# Values estimated by a neural network for possibly hypothetical materials (not simulated directly)

| crystal | symmetry | method | electronic contribution to the dielectric constant |
|---|---|---|---|
| Rb2NaErF6 | No. 225 | ML-DFT-HSE06 | 2.00 |
| Fe2PdO4 | No. 74 | ML-DFT-HSE06 | 6.19 |